Note: every value here is a machine-learned estimate of the named method's result; none was calculated or measured. Some random noise has been added.

Note that the estimated HSE binding energy (positive if they attract) (between neutral defects) for Bi on O's site next to S on O's site in bixbyite In2O3 (Ia-3) is 0.05 eV.
Checked the estimated HSE pair dissociation energy (energy needed to split the neutral pair into isolated neutral defects) for 1L-MoS2 containing the Al adatom and one Au atom in place of a host Mo atom as nearest neighbours and got 4.1 eV.
Result for a vacancy of As next to Y on In's site in CuAu-I ordered InGaAs2 (P-4m2, an ordered alloy), estimated HSE level, binding energy for neutral pair from neutral constituents (positive if bound): 0.73 eV.
Based on estimated HSE, the pair binding energy for neutral pair from neutral constituents (> 0 is attractive) for C at the Te position adjacent to Se at the Te position in CdTe is estimated at 0.3 eV.
System: P on Sn's site next to interstitial W in rutile SnO2 (P42/mnm); functional: estimated HSE; binding energy (positive if they attract) (between neutral defects): 2.3 eV.
